Estimates from a network trained on simulations for materials that may not exist (not calculations)

Co at the Ge position (Co_Ge) in Cu2ZnGeS4 (CZGS) [I-42m, tetragonal] was studied in ML-r2SCAN with HSE06 band edges (remark: further charges may be stable), where its ε(0/-) − Ev equals 0.6 eV.